Learned estimates of DFT results for materials that may not exist (not simulated directly)

When the (10-11) surface of trigonal Lu7As3Se6 in P-31m is calculated with ML-r2SCAN+rVV10, the surface energy is 0.80 J/m2.
We ran ML-r2SCAN meta-GGA on Y5VS4 in I4/mmm and found that its bulk modulus is 86 GPa.